Surrogate-model predictions

When a Sn_Al substitution beside a Be_Al substitution in wurtzite AlN is calculated with surrogate HSE06 (remark: shallow levels aren't counted), the ε(0/-2) referenced to the valence band edge is 4.96 eV.

We ran ML-estimated HSE06 on the Te_Si substitutional defect directly beside the P-on-Si substitution in 4H-SiC (P63mc) (remark: shallow levels aren't counted) and found that its +1/0 level relative to the VBM is 3.04 eV.

When an interstitial H atom paired with Y occupying one Ga site at nearest-neighbour distance in wurtzite GaN (P63mc) is calculated with ML-estimated HSE06 (remark: shallow levels aren't counted), the thermodynamic charge transition level (+1/-1) from the valence band is 2.83 eV.

When one Y atom in place of a host Si atom with the B-on-Si substitution as its nearest neighbour in low quartz (SiO2) is calculated with ML-predicted HSE06 (remark: shallow levels aren't counted), the transition level above valence band (-1/-2) is 3.97 eV.

We ran ML-predicted HSE06 on Al on the C sublattice immediately neighbouring a single Ga atom replacing C in C (Fd-3m) (remark: shallow levels aren't counted) and found that its transition level for -1/-2 relative to the VBM is 4.55 eV.

When the V_Hf defect adjacent to one Y atom in place of a host Hf atom in ferroelectric orthorhombic HfO2 is calculated with ML-predicted HSE06 (remark: shallow levels aren't counted), the ε(-3/-5) referenced to the valence band edge is 2.18 eV.

We ran surrogate HSE06 on Be substituting for Zr next to Ca occupying one Hf site in HfZrO4 (Pc) (an ordered alloy) (remark: shallow levels aren't counted) and found that its transition level above valence band (+1/0) is 0.8 eV.

We ran estimated HSE06 on a single C atom replacing O paired with Cr at an interstitial site at nearest-neighbour distance in theta-Al2O3 (C2/m) (remark: shallow levels aren't counted) and found that its transition level above valence band (+1/0) is 3.52 eV.

When W on Zr's site next to interstitial F in monoclinic ZrO2 is calculated with surrogate HSE06 (remark: shallow levels aren't counted), the thermodynamic +1/0 level above the valence band is 3.15 eV.

When the As_O-C_La pair in hexagonal La2O3 (P-3m1) is calculated with ML-estimated HSE06 (remark: shallow levels aren't counted), the (+6/+4) level measured from the valence band maximum is 1.64 eV.